Approximate values from a learned model (not calculations)

ML-r2SCAN+rVV10 run on non-crystalline Si₀.₆₃C₀.₃₇ (2.474 g/cc) (remark: a learned potential made the glass) finished: energy of formation ΔEf = 0.3 eV/atom